Estimates for ideal, clean interfaces

| compound | method | remark | W_sep [J m⁻²] |
|---|---|---|---|
| Im-3m Li(111) on Pnma PtSi(101) | ML-r2SCAN+rVV10 | - | 2.7 |
| Ce(001) on Ta-ended TaN(10−12) (tungsten carbide structure) | ML-r2SCAN+rVV10 | this method has passed no lab check, and failed one on pairs that react | 3.1 |
| P63/mmc CaIn2P2(10-10) on R-3m RbLuS2(10-14) | ML-r2SCAN+rVV10 | - | 0.5 |
| P63/mmc Ti3SiC2(0001) on P63/mmc Er(0001) | ML-r2SCAN+rVV10 | - | 4 |
| Au(111) [Fm-3m] with a NbRu(111) [P4/mmm] overlayer | ML-r2SCAN+rVV10 | - | 3.5 |
| Fe(110) [Im-3m] with an Y2C3(110) [I-43d] overlayer | ML-r2SCAN+rVV10 | - | 2.3 |
| Cmcm YSi(111) on Pnma SrZnO2(001) | ML-r2SCAN+rVV10 | this method failed a lab check: work of separation | 1.6 |
| ZnTe(110) [F-43m] with an Ag(111) [Fm-3m] overlayer | ML-r2SCAN+rVV10 | this method failed a lab check: work of separation | 0.8 |
| AlAsO4(10-12) [P3_121] with a CoAl(110) [Pm-3m] overlayer | ML-r2SCAN+rVV10 | this method failed a lab check: work of separation | 2.3 |
| LaMg(111) [Pm-3m] with an YB2(11-20) [P6/mmm] overlayer | ML-r2SCAN+rVV10 | - | 2.6 |
| HfGe2(010) [Cmcm] with a TiGa3(112) [I4/mmm] overlayer | ML-r2SCAN+rVV10 | - | 2.8 |
| CaMg2Sb2(0001) [P-3m1] with a BaMoO3(100) [Pm-3m] overlayer | ML-r2SCAN+rVV10 | this method failed a lab check: work of separation | 1.5 |
| GaGeTe(0001) [R-3m] with a Ni3Se2(11-20) [R32] overlayer | ML-r2SCAN+rVV10 | this method failed a lab check: work of separation | 1.1 |
| Pm-3m TlCl(110) on I-42m Cu2ZnGeSe4(001) | ML-r2SCAN+rVV10 | - | 0.5 |
| HfIr3(100) [Pm-3m] with a NiSi2(111) [Fm-3m] overlayer | ML-r2SCAN+rVV10 | - | 4.8 |
| NiO(100) [Fm-3m] with a BaCu2O2(001) [I4_1/amd] overlayer | ML-r2SCAN+rVV10 | - | 1.1 |
| SiC(110) [F-43m] with an YCo5(11-21) [P6/mmm] overlayer | ML-r2SCAN+rVV10 | this method failed a lab check: work of separation | 3.6 |
| CsPbBr3(100) [Pm-3m] with a PbF4(001) [I4/mmm] overlayer | ML-r2SCAN+rVV10 | - | 0.7 |
| RbGeI3(100) [Pm-3m] with a ZrRu(100) [Pm-3m] overlayer | ML-r2SCAN+rVV10 | this method failed a lab check: work of separation | 2.4 |
| Pnma PtGe(001) on P4/nmm PbClF(001) | ML-r2SCAN+rVV10 | this method failed a lab check: work of separation | 0.3 |
| CuAu(101) on Nb2C(01−12) | ML-r2SCAN+rVV10 | this method has passed no lab check, and failed one on pairs that react | 3.1 |
| Y3GaO6(110) [Cmc2_1] with an Al(100) [Fm-3m] overlayer | ML-r2SCAN+rVV10 | this method failed a lab check: work of separation | 1 |
| Rh2S3(010) [Pbcn] with an AlSb(110) [F-43m] overlayer | ML-r2SCAN+rVV10 | - | 1.7 |
| CuZn(110) on MgB-ended MgB2(10−14) | ML-r2SCAN+rVV10 | this method has passed no lab check, and failed one on pairs that react | 2.2 |